Estimates, from a fitted model

ML-estimated band gap [electronvolts]:
Fe₀.₆Co₀.₄S: 0.68
Ca₆AsVSb₆O₂₆: 3.7
Na2MoO3: 1.5
LuTa₂VO₉: 2.9
Cu2CdSn0.72Si0.28S4: 1.7
In0.22Ga0.78N: 2.6
NaSnSb: 0.38
BaCoSeO: 1.3
Rb₂CuBr₄: 1.7
Ag₂P₂PdSe₆: 1.5
SrMgSiSe₄ [Fdd2]: 3.2
BaSrY₂O₅: 5.0
LiCaTeWO₆: 3.8
EuAg₂SnS₄: 1.9
Sc₀.₄₈Sb₀.₅₂NbO₄: 3.3
La₃Lu₃Cu₂Se₁₁: 1.4
Mg₁.₃Ca₀.₇SiO₄: 7.7
Ba₂ZnCu₂(SO)₂: 2.6
Sr2Fe3Se5S18: 1.4
In₂HfS₅: 1.6
NbAg₃Se₄: 2.0
Tl₄HgS₃: 1.4
Ba₃AlS₄Br₀.₉₃I₀.₀₇ [Pnma]: 4.0
GaN₀.₉₉₉₉C₀.₀₀₀₁: 3.4
Sc₀.₈₅In₀.₁₅CuCa₀.₀₃O₂: 3.6
ReMnPb₂O₆: 0.79
Cs₅GaSe₄: 2.8
K₀.₉₂Se₀.₀₈Tb₂CuS₄: 1.9
CsAg₃TiS₄: 2.1
Ba2Ca2Fe4O10: 2.0
NaSi3InSe8: 2.5
Eu₄Ga₄Fe₂Te₅O₁₂: 1.1